Estimates, from a fitted model

For each compound: ML-estimated formation enthalpy [eV/atom]; ML-estimated Debye temperature [K]
AgS2 is -0.09 238
ScMg3 is -0.10 414
Se₃Tl₂ is -0.23 125
Al₂MgOs is -0.39 371
F₆IrZn is -2.0 240
Ba₁₅Bi₁₁In₂ is -1.0 138
CuEr₂O₄ is -3.0 373
Hg₄O₁₈SrTe₅ is -1.2 267
N₇Si₂ is -0.11 584
P₄Ti₃ is -1.1 541
Lu₂O₅S is -3.0 343
CaF₆Hf is -4.1 300
Br₂IK (space group R3̄m) is -1.1 109
Cl₃KSn is -1.6 168
In₃Zr₅ is -0.42 266
Ag₃As₄Mo₂O₁₈P is -1.5 285
Nb₅Te₂ is -0.30 334
Bi₃IO₄ is -1.2 190
Ir₅Si₃ is -0.56 309
W0.1Cu0.9 is 0.13 309
Ca3Pb2Se2S3O20 is -1.9 329
Br₅CoNd is -1.5 157
ClGa is -0.9 192
B₂O₁₂Sr₃Zr₃ is -3.4 488
K2Se2 is -1.1 188
GePt2 is -0.39 236
Al₅Ir₄Ta₂₁ is -0.34 303
I2O7 is -0.14 275
CrTb₂ is 0.02 186
Cs₂Se is -1.3 114
La₆O₂₃ is -2.1 353
Cl₇CuMg₂Rb is -1.8 210